Surrogate-model predictions

CuAu-I ordered InGaAs2 (space group P-4m2), Hf_Ga substitutional defect as a nearest neighbour of Zr on the Ga sublattice, an ordered alloy; estimated HSE06; Fermi-level-dependent binding energy at the conduction band's bottom -0.2 eV
4H-SiC, Ag on the C site next to P replacing a C atom; ML-predicted HSE06; complex binding energy, Ag_C(-3) + P_C(+1) → Ag_C–P_C(-2) 0.99 eV
ferroelectric orthorhombic HfO2, interstitial Li atom adjacent to Zr on the Hf sublattice; estimated HSE06 (remark: shallow levels aren't counted); ε(0/-1) − E_V 5.49 eV
zircon-type HfSiO4, nearest-neighbour configuration of the Mn interstitial and substitutional C on the Si site; surrogate HSE06; Fermi-level-dependent binding energy at the valence band's top 0.76 eV
wurtzite AlN, 1NN complex of one P atom in place of a host N atom with a single Zr atom replacing Al; estimated HSE06 (remark: shallow levels aren't counted); charge transition level (+1/0) below the conduction band minimum 1.26 eV
quartz-type GeO2, S_O-H_i pair; surrogate HSE06; binding energy (positive if they attract) (Fermi level at the conduction band's bottom) 0.6 eV
alpha-Al2O3, Sr_Al-Ta_Al complex; surrogate HSE06; equilibrium binding energy at the valence band's top -0.38 eV
baddeleyite (ZrO2), Li in place of one Zr atom next to an Y_Zr substitution; ML-predicted HSE06; Fermi-level-dependent binding energy at the conduction band's bottom -0.39 eV
germanium, S on Ge's site next to interstitial Li; ML-HSE06; binding energy (positive if they attract) (S_Ge(0) + Li_i(+1) → S_Ge–Li_i(+1)) 0.61 eV
zinc-blende ZnS (space group F-43m), aluminum on the zinc site paired with a fluorine atom at an interstitial site; surrogate HSE06; defect-pair binding energy for Al_Zn(+1) + F_i(0) → Al_Zn–F_i(+1) 0.23 eV
Si-I, H-on-Si substitution next to the Ca-on-Si substitution; surrogate HSE06; binding energy associated with Ca_Si(0) + H_Si(-1) → Ca_Si–H_Si(-1) 2.02 eV
zinc-blende InP (space group F-43m), O on the P sublattice as a nearest neighbour of B on the In sublattice; ML-predicted HSE06 (remark: shallow levels aren't counted); transition level above valence band (0/-1) 1.29 eV
rutile SnO2, Al in place of one Sn atom paired with Ca on the Sn site; ML-estimated HSE06 (remark: shallow levels aren't counted); energy of the -1/-2 transition above the valence band top 1.52 eV
fluorite CeO2, one Zn atom in place of a host Ce atom immediately neighbouring Ag on the Ce sublattice; ML-HSE06; defect-pair binding energy for Ag_Ce(-1) + Zn_Ce(0) → Ag_Ce–Zn_Ce(-1) 1.08 eV
zinc-blende ZnTe, Al_Zn-As_Zn pair; ML-estimated HSE06; equilibrium binding energy at the conduction band's bottom 0.52 eV
rock-salt MgO, single Zr atom replacing Mg adjacent to the Mg monovacancy; ML-estimated HSE06; equilibrium binding energy at the conduction band's bottom 0.35 eV
bulk 2H-MoS2, Y interstitial carrying total charge +1; ML-estimated HSE06; migration barrier 1.52 eV
β-Si3N4, nearest-neighbour configuration of S on the N sublattice and the C_N substitutional defect; ML-predicted HSE06; equilibrium binding energy at the valence band's top -0.28 eV
bixbyite Sc2O3, Ni_Sc-Zn_Sc pair; estimated HSE06; E_B (neutral) 0.76 eV
h-BN (space group P63/mmc), Cd on B's site next to Nb on B's site; ML-estimated HSE06; binding energy of the +2 complex 0.99 eV
α-quartz SiO2, nearest-neighbour configuration of Y at a site normally held by Si and one H atom in an interstitial position; surrogate HSE06; binding energy (positive if they attract) (Y_Si(+1) + H_i(+1) → Y_Si–H_i(+2)) 0.7 eV
cubic In2O3, nearest-neighbour pair of Ta substituting for In and one N atom in place of a host O atom; estimated HSE06 (remark: shallow levels aren't counted); ε(+6/+5) measured down from the conduction band edge 2.09 eV
monoclinic Ga2O3, vacancy left by a missing Ga atom immediately neighbouring Te on the O sublattice; ML-estimated HSE06; binding energy (positive if they attract) (between neutral defects) 4.99 eV
LaAlO3 (space group R-3c), N_i [+1], rhombohedral; estimated HSE06; kinetic barrier to long-range diffusion 1.9 eV
zinc-blende GaAs, Si on Ga's site next to Te on As's site; surrogate HSE06; binding energy (positive if they attract) (Si_Ga(+1) + Te_As(+1) + 2 e⁻ → Si_Ga–Te_As(0)) -0.25 eV
bcc Nb, Ag on Nb moving with a neighbouring V_Nb; surrogate r2SCAN; kinetic barrier to long-range diffusion 1.11 eV
wurtzite GaN, complex of Ca at a Ga site and Lu substituting for Ga; ML-estimated HSE06 (remark: shallow levels aren't counted); thermodynamic charge transition level (0/-1) from the valence band 0.55 eV
BAs (space group F-43m), interstitial Ru diffusion, zinc-blende, charge +4; ML-estimated HSE06; migration barrier 2.98 eV
crystalline InGaZnO4, with Ga and Zn ordered in rows, I on O's site next to Si on Zn's site; ML-HSE06; E_B (neutral) -0.83 eV
zinc-blende ZnSe, P on the Zn site paired with a Zn vacancy with charge -1; estimated r2SCAN; migration enthalpy 2.11 eV
wurtzite ZnO, first-neighbour pair formed by a single Na atom replacing Zn and C occupying one Zn site; surrogate HSE06; binding energy for all-neutral constituents 3.44 eV
Y3Al5O12 (space group Ia-3d), interstitially diffusing Mo with charge +6, garnet; ML-predicted r2SCAN; migration energy 1.72 eV